- Ag2CdSiTeSe3 [Cm, #8]: ML-r²SCAN and r²SCAN+rVV10 static k value 10.7
- Cd4Fe2O9 [C2/c, #15]: ML-HSE06 static k value 17.8
- Sr2V7ZnO17 [Pccn]: ML-PBEsol+U static k value 10.1
- K2SbAlS4 [C2, #5]: ML-r2SCAN static k value 10.7
- Ca2YVO6 [P21/c, #14]: ML-r2SCAN static k value 76
- Cs2KOsO6 [P-421m, #113]: ML-r2SCAN static k value 7.3
- BeZnSi2Sb4 [I-4, #82]: ML-r²SCANh static k value 12.8
- MnIrO3 [C2/m]: ML-r2SCAN static k value 17.0
- LiAgO2 [C2/m, #12]: ML-r2SCAN static k value 14.4
- BaY6O4(VO4)4 [P-1, #2]: ML-HSE06 static k value 13.8
- RaCuPd2O4 [Pbam, #55]: ML-r2SCAN static k value 13.3
- K3AsO4 [Pnma, #62]: ML-r²SCAN and r²SCAN+rVV10 static k value 7.1
- Cs3RbRu2Cl10O [R3, #146]: ML-r²SCAN and r²SCAN+rVV10 static k value 6.07
- Cr2(TeO3)3 [P-3c1]: ML-r2SCAN static k value 10.2
- Cu2InGaSe3S [P1]: ML-r2SCAN static k value 12.2
- ZnCoS2 [P-4m2, #115]: ML-r2SCAN static k value 9.2
- Gd3Al3IrAuO16 [Cm, #8]: ML-r2SCAN static k value 17.5
- BaSrZrTe4 [F-43m, #216]: ML-r2SCAN static k value 11.3
- Al2SiTe [C2/m, #12]: ML-r²SCANh static k value 11.1
- Al3BN4O16 [P63, #173]: ML-r2SCAN static k value 4.69
- BaMgF4 [Cmc21, #36]: ML-r²SCAN+rVV10 static k value 10.1
- Mg2In2Ga3P9 [R-3, #148]: ML-r²SCANh static k value 14.2
- SrMg2MoN4 [Pmn21, #31]: ML-r2SCAN static k value 10.8
- BaCaZr2O6 [Cmmm]: ML-r²SCAN and r²SCAN+rVV10 static k value 47.1
- ordered AlTe0.5S0.5 [P21/c, #14]: ML-r²SCAN and r²SCAN+rVV10 static k value 8.2
- Cs4CdMo3O12 [Cc, #9]: ML-r²SCAN+U, with HSE06's ε∞ static k value 7.9
- Zr2As2O9 [Cmcm]: ML-r2SCAN static k value 12.2
- AgCdGaS3 [C2221]: ML-HSE06 static k value 8.6
- ScTaO4 [P2/c, #13]: ML-r2SCAN static k value 21.2
- SmMoO4F [C2/m, #12]: ML-r2SCAN static k value 7.8
- KRb2TlSe2S2 [P-1, #2]: ML-r2SCAN static k value 7.9
- Bi12HfO20 [I23]: ML-r²SCANh static k value 47.0